Machine-learning estimates, not calculations

| crystal | theory | remark | ideal work of separation (W_sep) [J m-2] |
|---|---|---|---|
| Pt3Sn(111) on Al2O3(0001) (corundum structure) | estimated r²SCAN+rVV10 | this method failed a lab check: a work of adhesion's change between two substrates | 1.2 |